BaPdZn3 (space group I4mm), (112) surface
functional: ML-r2SCAN
adsorption energy of CO calculated with the r²SCAN functional: -0.95 eV

Al<sub>3</sub>Sc<sub>2</sub>As<sub>5</sub>(010) surface (space group Pmn2<sub>1</sub>)
functional: ML-r2SCAN
E<sub>ads</sub>(O) from r2SCAN: -0.43 eV

V4Mo9N14 (space group P42), (111) surface
functional: an ML model of the study of adsorption in HSE06 (starting from r2SCAN's structures)
adsorption energy E<sub>ads</sub> of F at the HSE06 level: -1.55 eV

V8CrSiNiC2 (space group Pnma), (101) surface
functional: ML-RPBE
ΔE<sub>ads</sub>(OH) at the RPBE level: -1.64 eV

Rh<sub>4</sub>Se(112) surface (space group P-42<sub>1</sub>c)
functional: an ML model of the study of adsorption in HSE06 (starting from r2SCAN's structures)
adsorption energy E<sub>ads</sub> of C at the HSE06 level: 1.33 eV

OsTiCo<sub>2</sub>(110) surface (space group Fm-3m)
functional: an ML model of the study of adsorption in HSE06 (starting from r2SCAN's structures)
adsorption energy E<sub>ads</sub> of H at the HSE06 level: -0.95 eV

Ir<sub>2</sub>MgSb(110) surface (space group Fm-3m)
functional: ML-RPBE
RPBE-calculated carbon adsorption energy ΔE_C*: 2.55 eV

PtSbAs(210) surface (space group Pbca)
functional: ML-r2SCAN
E<sub>ads</sub>(S) from r2SCAN: -0.28 eV

PdNb(010) surface (space group Cmcm)
functional: an ML model of the study of adsorption in HSE06+D4 (starting from r2SCAN's structures)
O* adsorption energy ΔE<sub>ads</sub> (hybrid DFT, HSE06+D4): -1.86 eV

Pa2Zn2Fe2Ru5W (space group Pmmm), (100) surface
functional: an ML model of the study of adsorption in HSE06 (starting from r2SCAN's structures)
energy of adsorption of OH from the Heyd–Scuseria–Ernzerhof (HSE06) functional: -1.25 eV

Ag<sub>2</sub>Ni<sub>5</sub>Si(221) surface (space group Cmmm)
functional: an ML model of the study of adsorption in HSE06 (starting from r2SCAN's structures)
adsorption energy E<sub>ads</sub> of H at the HSE06 level: -0.82 eV

Hf<sub>2</sub>GeP<sub>3</sub>(001) surface (space group P-4m2)
functional: an ML model of the study of adsorption in HSE06+D4 (starting from r2SCAN+rVV10's structures)
S* adsorption energy ΔE<sub>ads</sub> (hybrid DFT, HSE06+D4): -0.74 eV